Estimated by a model fitted to DFT

At the ML-HSE06 level, the first-neighbour pair formed by O substituting for Hf and W on the Hf sublattice in monoclinic HfO2 shows a E_B (neutral) of 1.42 eV.